Estimated by a model fitted to DFT

Crystal; Case; Functional; Remark; Result
α-GaN; tellurium-nitrogen pair (Te_N–N_i); surrogate HSE06 hybrid DFT; shallow levels aren't counted; transition level above valence band (+1/0) 1.7 eV
4H-SiC; vacancy-fluorine pair (Vac_C–F_i); ML-HSE06 hybrid DFT; shallow levels aren't counted; transition level above valence band (+2/+1) 0.5 eV